Sr3CaO4 in Cm, no. 8, T/K = 300 by ML-r²SCAN => lattice thermal diffusivity 3.01 mm²/s
Ba6HfO8 in Fm-3m, at 300 K by ML-r²SCAN => lattice thermal diffusivity 0.99 mm²/s